At the ML-r²SCAN level, a neutral Cr vacancy in Nb6CrSi5SnGe in P-1, no. 2 (Cr-rich) shows a change in net magnetic moment of 2.74 μ_B.
According to ML-r²SCAN, a neutral O vacancy in Sc(SeO4)F in C2/m, no. 12 (O-rich) has a change in net magnetic moment of 0.00 μ_B.
At the ML-r²SCAN level, a neutral S vacancy in Y3Co5S12 in Ia-3d, no. 230 (S-rich) shows a change in net magnetic moment of 0.08 μ_B.
According to ML-r²SCAN+U, a neutral Ni vacancy in Li4Ni5O10 in P-1, no. 2 (Ni-rich) has a change in net magnetic moment of 0.11 μ_B.
According to ML-r²SCAN, a neutral Al vacancy in D019 Zr3Al (Al-rich) has a change in net magnetic moment of -0.01 μ_B.
At the ML-r²SCAN level, a neutral Bi vacancy in Bi2Co4O9 in P-3c1, no. 165 (Bi-rich) shows a change in net magnetic moment of 0.98 μ_B.
According to ML-r²SCAN, a neutral Ti vacancy in BaTiAs2 in C2/c, no. 15 (Ti-rich) has a change in net magnetic moment of 0.13 μ_B.
According to ML-r²SCAN, a neutral Hf vacancy in ErHf4Mn8Rh2 in R-3m, no. 166 (Hf-rich) (remark: 4f moments left out) has a change in net magnetic moment of 0.87 μ_B.
At the ML-r²SCAN+U level, a neutral F vacancy in Zn3Sb4O6F6 in Cmcm, no. 63 (F-rich) shows a change in net magnetic moment of 0.99 μ_B.
According to ML-r²SCAN, a neutral Nb vacancy in CrNb2S4 in C2/m, no. 12 (Nb-rich) has a change in net magnetic moment of 0.38 μ_B.
At the ML-r²SCAN level, a neutral Te vacancy in MgP3Te in P21, no. 4 (Te-rich) shows a change in net magnetic moment of 0.00 μ_B.
At the ML-r²SCAN level, a neutral La vacancy in La3Ti2Fe2O in Pm-3m, no. 221 (La-rich) shows a change in net magnetic moment of 0.03 μ_B.
At the ML-r²SCAN level, a neutral Si vacancy in BaHfSi3Se9 in P-6c2 (Si-rich) shows a change in net magnetic moment of 0.00 μ_B.
According to ML-r²SCAN, a neutral Ag vacancy in Ag6AuSb2 in C2/c, no. 15 (Ag-rich) has a change in net magnetic moment of 0.00 μ_B.
According to ML-r²SCAN, a neutral O vacancy in NiO3Si4 in P21/m, no. 11 (O-rich) has a change in net magnetic moment of 0.00 μ_B.
According to ML-r²SCAN, a neutral Cu vacancy in Ni4Cu3Al in I4/mmm (Cu-rich) has a change in net magnetic moment of 0.00 μ_B.